| compound | symmetry | functional | predicted least direct gap slope with log volume [eV] |
|---|---|---|---|
| MgBa$_{9}$B$_{4}$Sb$_{12}$ | P3m1, No. 156 | ML-r2SCAN | 0.9 |